Calculated results with some random noise added

* Cu2O, Li_i^+1, cuprite: approximate HSE06 diffusion barrier (in all three dimensions) 0.54 eV
* GeO2, Ru interstitial with charge +2, rutile: approximate HSE06 energy barrier for diffusion (excluding formation) (along [1 0 0]) 2.65 eV
* Ga2O3 (C2/m), Cr interstitial in the +3 charge state, β-phase, unpaired electrons: 3: approximate HSE06 (remark: In r2SCAN a form with the displaced host atom further from the guest, or the host further rearranged, lies up to 0.3 eV below the lowest compact form; By the program's test, r2SCAN's top is a crossing of two electronic states, and not a smooth saddle) migration barrier (along [0 0 1]) 1.62 eV
* ZnS (F-43m), diffusing Ge interstitials with charge +2, zinc-blende: approximate r2SCAN (remark: The lowest form's or the saddle's largest moves, in the smaller cell and then in HSE06, add up to over 0.8 Å, so HSE06's value is less sure) migration enthalpy (in all three dimensions) 0.32 eV
* fluorite CaF2, +2 state of Pt_int: approximate r2SCAN migration enthalpy (in all three dimensions) 1.77 eV
* YOF (R-3m), He in interstitial configuration in the 0 charge state, rhombohedral: approximate HSE06 migration barrier (within the (0 0 1) plane) 1.86 eV
* ZrSiO4 (I41/amd), S migration by the vacancy mechanism, zircon-type, on O's site, paired with a vacancy of O, charge 0: approximate HSE06 (remark: At the highest saddle the closed shell isn't the lowest electronic state) rate-limiting migration barrier (in all three dimensions) 4.26 eV
* Y2O3, Ga interstitial [+3], bixbyite: approximate r2SCAN hopping barrier for long-range diffusion (in all three dimensions) 1.32 eV
* SiGe, ordered as zinc blende (the real alloy is random), interstitial S atoms in the 0 charge state: approximate r2SCAN (remark: The program warned of excitonic_instability at the lowest form or on the highest hop, so an electronic state may not be the lowest; At the highest saddle the closed shell isn't the lowest electronic state) rate-limiting migration barrier (in all three dimensions) 1.3 eV
* GaP, Br atom at an interstitial site [-1], zinc-blende: approximate r2SCAN (remark: The lowest form's or the saddle's largest moves, in the smaller cell and then in HSE06, add up to over 0.8 Å, so HSE06's value is less sure) diffusion barrier (in all three dimensions) 0.49 eV
* BN, Be in interstitial configuration in the +2 charge state, zinc-blende: approximate r2SCAN migration barrier (in all three dimensions) 1.64 eV
* Ti (P63/mmc), O in interstitial configuration, hcp: approximate r2SCAN migration energy (in all three dimensions) 2.61 eV